Estimates for ideal, clean interfaces

According to surrogate r2SCAN+rVV10, P63/mmc Pt2B(0001) on Pm-3m LaB6(111) has a work of separation per unit area of 2.9 J m-2.